Values estimated by a neural network for known or invented materials (not first-principles results):

We ran ML-HSE on Zr$_2$InCuSb$_2$P$_2$S$_{13}$ (P2$_1$2$_1$2$_1$) and found that its electronic permittivity is 6.24.